Machine-learning estimates, not calculations

cubic SrPd2(100) on tetragonal TiAl3(001) by estimated r2SCAN+rVV10 → interface separation energy 3.4 J m-2
R-3m NaRhO2(10-14) on Immm LiC(011) by estimated r2SCAN+rVV10 → interface separation energy 1.6 J m-2
orthorhombic YSi(111) on cubic Li2S(110) by estimated r2SCAN+rVV10 (remark: this method failed a lab check: work of separation) → interface separation energy 0.7 J m-2
C2/m NbAs2(10-1) on F-43m BAs(111)A by estimated r2SCAN+rVV10 (remark: this method failed a lab check: work of separation) → interface separation energy 1.5 J m-2
orthorhombic BaPd(010) on cubic CsBr(110) by estimated r2SCAN+rVV10 (remark: this method failed a lab check: work of separation) → interface separation energy 0.3 J m-2
β′-TaRu(110) on tetragonal W2B(101) by estimated r2SCAN+rVV10 → interface separation energy 5.7 J m-2
Fd-3m Ge(111) on P4/mmm K2PdCl4(100) by estimated r2SCAN+rVV10 → interface separation energy 0.3 J m-2
R32 Ni3S2(10-11) on I-42d AgGaS2(101) by estimated r2SCAN+rVV10 (remark: this method failed a lab check: work of separation) → interface separation energy 0.7 J m-2
La2O3(0001) (A-type sesquioxide structure)–Ni(001) interface by estimated r2SCAN+rVV10 (remark: this method failed a lab check: a work of adhesion's change between two substrates) → work of interfacial separation per unit area 1.6 J m-2
TiO2(100) [P4_2/mnm] on tetragonal YPO4(100) by estimated r2SCAN+rVV10 → interface separation energy 0.6 J m-2
MoSi2(101) (molybdenum disilicide structure)–Ir(111) interface by estimated r2SCAN+rVV10 (remark: this method has passed no lab check, and failed one on pairs that react) → work of interfacial separation per unit area 4.5 J m-2
tetragonal AlInAs2(001) [zincblende (100)] on orthorhombic Sr2Sn(001) by estimated r2SCAN+rVV10 → interface separation energy 1.3 J m-2